Machine-learning estimates, not calculations

ML-predicted HSE06 gives S occupying one O site adjacent to Mg on the Ge sublattice in alpha-quartz GeO2 [P3121] (remark: shallow levels aren't counted) a (+2/0) level measured from the valence band maximum of 2.3 eV.

ML-HSE06 predicts that one Si atom in place of a host Ga atom in the first coordination shell of substitutional Lu on the Ga site in 3C-GaP has a pair binding energy for a Fermi level at the conduction band's bottom of 0.09 eV.